Formula & Space group & System & Method & Remark & Ionisation energy [eV] \\
\hline
(110) Sn$_3$Al$_2$KCsO$_8$ surface & No. 2 & from the bulk band edges & ML-r²SCAN & - & 4.73 \\
(210) strontium oxyorthosilicate surface & No. 140 & from the bulk band edges & ML-HSE06 & - & 3.73 \\
(01$\bar{1}$) HfSr$_4$N$_4$ surface & No. 2 & from the bulk band edges & ML-HSE06 & - & 2.24 \\
Pb3UO6 & C2/c & (112) surface, from the bulk band edges & ML-HSE06 & - & 6.03 \\
(101) Zr$_5$Pb$_5$O$_{14}$ surface & No. 1 & from the bulk band edges & ML-HSE06 & - & 4.07 \\
Ca2YAg5S6 & C2/m & (10-1) surface, from the bulk band edges & ML-r²SCAN & - & 5.07 \\
(100) PrCsTe$_2$ surface & No. 227 & from the bulk band edges & ML-r2SCAN+rVV10 & 4f levels left out & 4.40 \\
Ga3Cu3WAuO12 & P42/m & (100) surface, from the bulk band edges & ML-HSE06 & - & 7.59 \\
(101) NpSrBaAsF$_6$ surface & No. 2 & from the bulk band edges & ML-HSE06 & - & 4.38 \\
(001) Be$_2$Ta$_2$La$_2$Ba$_7$O$_{17}$ surface & No. 1 & from the bulk band edges & ML-r²SCAN & - & 3.37 \\
(100) Li$_2$GeTe$_2$Se surface & No. 36 & from the bulk band edges & ML-HSE06 & - & 5.61 \\
(100) CrO$_5$As surface & No. 14 & from the bulk band edges & ML-HSE06 & - & 9.26 \\